# ML estimates for possibly hypothetical materials (not calculations)

[ML-r²SCAN+rVV10] LaZn(100)/Ba2OTe(001) stack (remark: this method failed a lab check): work of interfacial separation = 0.69 J m-2
[ML-HSE06 + SOC] AlAs–Al0.5Ga0.5As0.75Sb0.25 heterointerface (substrate: InP(001)) (remark: this method failed a lab check): conduction-band offset (Al0.5Ga0.5As0.75Sb0.25 minus AlAs) = 0.20 eV
[ML-HSE06] WNiCdO6 (P-31c, No. 163), (10-12) slab, from the bulk band edges: ionization potential (IP) = 8.40 eV
[ML-HSE06] a-SiAlLaON (28.1 at.% Si, 3.9 at.% Al, 3.6 at.% La, 58.7 at.% O and 5.8 at.% N) (remark: a learned potential made the glass): predicted band gap including tail states = 5.00 eV
[ML-r²SCAN+rVV10] Cu15Tl3H18Cl10O21F5 (P4mm, No. 99): shear modulus of elasticity = 23.7 GPa
[ML-r²SCAN with HSE06 band edges] GdSi/GaN(000-1) interface (remark: this method failed a lab check; 4f levels left out): electron Schottky barrier = 0.73 eV
[ML-r²SCAN+rVV10] a-SiMgON (28.7 at.% Si, 14.1 at.% Mg, 28.6 at.% O and 28.6 at.% N) (remark: a learned potential made the glass): density (d) = 2.86 g/cm^3
[ML-r²SCAN+rVV10 with HSE06 band edges] CaMg2Sb2(0001) grown on PtAs2(110): valence-band offset (CaMg2Sb2 minus PtAs2) = 0.15 eV